# Properties predicted by machine learning for materials that may not exist

At the ML-r²SCAN level, KCrSeTe (space group P1, No. 1) shows a magnetisation of 0.319 T.

According to ML-r²SCAN+rVV10, Gd₂H₂I₃F (space group P3m1, No. 156) has a magnetic moment of 0.000 μB/atom.

According to ML-r²SCAN, Pr2Ir3Al (space group R-3m) has a reflectance (633 nm) of 56.3 %.

At the ML-r²SCAN+rVV10 level, Os(0001) on Sr-ended SrHfO3(010) (orthorhombic perovskite structure) (remark: this method failed a lab check) shows a contact angle of 138 degrees.

According to ML-r²SCAN+U, BeV₂O₆ (space group P1̄, No. 2) has a vibrational free energy (200 K) of 77.0 meV/atom.

At the ML-r²SCAN level, SbScS₂ (space group R3̄m, No. 166) shows a wavelength (dip in reflectance) of 612 nm.

According to ML-r²SCAN, YP₄Bi (space group F4̄3m, No. 216) has an estimated band gap with spin-orbit coupling of 0.14 eV.

At the ML-HSEsol level, ScIn₁₅Se₈S₁₆ (space group Cm, No. 8) shows a volume of 28.8 Å³/atom.

At the ML-r²SCAN level, NiIrPtRhAu₈ (space group P3̄m1, No. 164) shows a lowest plasmon of 22.3 eV.

According to ML-r²SCAN, Sc₂(SO₄)₃ (space group Pmma, No. 51) has a hydrostatic bulk modulus of 54 GPa.

At the ML-r²SCAN level, YNb2PtZn2In3 (space group Amm2) shows a cohesive energy with spin-orbit coupling of 3.90 eV/atom.

At the ML-r²SCAN shifted to the HSE06 gap level, ordered Sr₀.₅Ca₀.₅RuO₄ (space group P3̄m1, No. 164) shows a refractive index at 589 nm (across c) of 2.08.

At the ML-r²SCAN level, NaSr₂IO₆ (space group P2₁/c, No. 14) shows a strongest infrared line's intensity of 668 km/mol.

At the ML-r²SCAN level, NbRu2Ir5 (space group Fmm2) shows a resistivity times mean free path of 9.0 ×10⁻¹⁶ Ω m².

According to ML-r²SCAN, ScGeF7 (space group P21/c) has a distance to the next conduction band of 0.03 eV.

According to ML-r²SCAN+rVV10, ordered Ta₅Se₀.₅S₁.₅ (space group P4mm, No. 99) has a states at Fermi level of 0.522 per eV per atom.